All values below are estimates from a machine-learned model of what the named method would give, not calculations or measurements. Some random noise has been added.

For the V_Zr-Li_Zr associate in monoclinic zirconium dioxide (No. 14), the binding energy (positive if they attract) (between neutral defects) at the estimated HSE06 level of theory is 0.0 eV.
The binding energy (positive if they attract) (between neutral defects) that estimated HSE06 assigns to Sn on Si's site next to interstitial vanadium in α-quartz SiO2 (P3221) is about 2.55 eV.
Turning to Se on Te's site next to interstitial S in ZnTe (F-43m), the estimated HSE06 complex binding energy (neutral pair from neutral constituents, energy cost of separating the pair) amounts to about 0.5 eV.
Question: For Cd occupying one W site next to Zn on the W sublattice in 1L WS2, what is the binding energy (energy released when two neutral defects form a neutral pair) in estimated HSE06? Answer: 1.20 eV.
The binding energy (positive if they attract) (between neutral defects) obtained with estimated HSE06 for Sb on C's site next to Si on C's site in C (Fd-3m) is -1.9 eV.
For the neutral-pair binding energy of an extra H atom on the monolayer adjacent to the Mn-on-Te substitution in 1L MoTe2, estimated HSE06 yields 1.7 eV.
Estimated HSE06 predicts the pairing energy for neutral defects (positive means attraction) for the cadmium–lanthanum complex (Cd_B–La_B) in BN (No. 216) to be about 0.2 eV.
Within the estimated HSE06 approximation, the binding energy (positive if they attract) (between neutral defects) for Br incorporated on the S sublattice complexed with a vanadium interstitial in zinc-blende ZnS (F-43m) takes the value 0.38 eV.
As for a hafnium vacancy neighboring tungsten on the silicon site in hafnium orthosilicate (HfSiO4) (I41/amd), the pairing energy (positive = bound) for neutral defects with estimated HSE06 comes out at about 5.5 eV.
Evaluating the complex binding energy (> 0 is attractive) for neutral pair from neutral constituents for a defect pair of vanadium at an interstitial site and a Te atom occupying a C lattice site in 4H-SiC with estimated HSE06 gives about -0.2 eV.
Entry for H on O's site next to interstitial Na in α-quartz SiO2 (P3221): estimated HSE06 binding energy of the complex (energy cost of separating the pair) for neutral pair from neutral constituents = about 3.05 eV.
The estimated HSE06 prediction for the binding energy (positive if they attract) (between neutral defects) of a bismuth atom occupying a selenium lattice site next to hydrogen at an interstitial site (Bi_Se–H_i) in ZnSe is 3.08 eV.
The binding energy (positive if they attract) (between neutral defects) for the complex formed by S at the Se position and S at the Se position (S_Se–S_Se) in 2H-WSe₂ (P6₃/mmc, #194), according to estimated HSE06, is 0.0 eV.
Result for a defect pair of O-site Bi and O-site P in cubic yttrium(III) oxide (Ia-3, #206), estimated HSE06 level, binding energy (positive if they attract) (between neutral defects): 2.22 eV.
Next is an interstitial Ti atom next to the N vacancy (Ti_i–V_N) in β-trisilicon tetranitride, where estimated HSE06 puts the binding energy (positive if they attract) (between neutral defects) at 3.0 eV.
The short answer is that the estimated HSE06 pair binding energy (neutral pair from neutral constituents, positive = bound) for a titanium substitutional on gallium paired with a phosphorus substitutional on antimony in gallium antimonide (GaSb) is 0.89 eV.
As for the nearest-neighbour configuration of B at a site normally held by Te and O at a site normally held by Mo in 1L MoTe2, the binding energy (energy released when two neutral defects form a neutral pair) with estimated HSE06 comes out at about 2.8 eV.
